Estimated by a model fitted to DFT

1. Fe$_{2}$B(101) (I4/mcm)/Sr$_{2}$Nb$_{5}$O$_{9}$(001) (P4/mmm) interface: estimated r²SCAN+rVV10 work of separation 2 J m-2
2. Ce(001) on TaC(001) (rock salt structure): estimated r²SCAN+rVV10 (remark: this method has passed no lab check, and failed one on pairs that react) work of separation 2.4 J m-2
3. Rh(001) coating on PbF$_{2}$(111) (fluorite structure): estimated r²SCAN+rVV10 (remark: this method failed a lab check: a work of adhesion's change between two substrates) work of separation 1 J m-2
4. Nb$_{3}$S$_{4}$(11$\bar{2}$0) (P6$_{3}$/m)/TaP(001) (I4$_{1}$md) interface: estimated r²SCAN+rVV10 work of separation 2.7 J m-2
5. P-3m1 PtSe2(0001) on P213 RhSi(110): estimated r²SCAN+rVV10 work of separation 0.8 J m-2
6. TaTe$_{2}$(20$\bar{1}$) (C2/m)/ZrO$_{2}$(111) (Fm$\bar{3}$m) interface: estimated r²SCAN+rVV10 (remark: this method failed a lab check: work of separation) work of separation 0.4 J m-2
7. Ti(10$\bar{1}$0) (P6$_{3}$/mmc)/TaAs$_{2}$(20$\bar{1}$) (C2/m) interface: estimated r²SCAN+rVV10 work of separation 3.8 J m-2
8. C2/m Nb2Se(001) on P212121 Ag2SiO3(001): estimated r²SCAN+rVV10 (remark: this method failed a lab check: work of separation) work of separation 1.4 J m-2